Machine-learning estimates, not calculations

formula	functional	remark	work of separation [J/m²]
cubic InP (110) on top of cubic Lu2Ti2O7 (110)	ML-estimated r2SCAN+rVV10	-	0.6
Pnma TiSi(110) on Pnma BaCeO3(001)	ML-estimated r2SCAN+rVV10	this method failed a lab check: work of separation	1.6
hexagonal Dy (10-10) on top of hexagonal MoS2 (0001)	ML-estimated r2SCAN+rVV10	this method failed a lab check: work of separation	1.6
tetragonal SrAu2O4 (110) on top of trigonal CaI2 (0001)	ML-estimated r2SCAN+rVV10	-	0.5
tetragonal Mo2N (001) on top of cubic ZrMo2 (100)	ML-estimated r2SCAN+rVV10	-	3.8
cubic GaAs (100) on top of tetragonal CaHCl (001)	ML-estimated r2SCAN+rVV10	-	0.4
tetragonal MgF2 (110) on top of SiC (110) [F-43m]	ML-estimated r2SCAN+rVV10	-	1.3
rhombohedral Y2C (0001) on top of tetragonal TaO2 (110)	ML-estimated r2SCAN+rVV10	-	2.4
hexagonal NbAu2 (10-11) on top of cubic ZrB12 (100)	ML-estimated r2SCAN+rVV10	-	3.1
Ia-3 Lu2O3(110) on Fm-3m Na2Te(110)	ML-estimated r2SCAN+rVV10	-	0.9
fluorite-type PtIn2 (111) on top of rhombohedral RbLaO2 (10-14)	ML-estimated r2SCAN+rVV10	this method failed a lab check: work of separation	0.8
Fe2P-type Pd2Si (11-21) on top of orthorhombic IrGe (011)	ML-estimated r2SCAN+rVV10	-	2.7
Pmmn RuB2(001) on R-3c GaBO3(10-14)	ML-estimated r2SCAN+rVV10	this method failed a lab check: work of separation	1.4
zinc-blende BN (110) on top of M-GdNbO4 (010)	ML-estimated r2SCAN+rVV10	-	1.7
C2/c Cu6Sn5(110) on Pmmn TaNi3(100)	ML-estimated r2SCAN+rVV10	-	2.9
Fm-3m Tl2PtCl6(110) on Fm-3m Mg2Sn(110)	ML-estimated r2SCAN+rVV10	-	1.1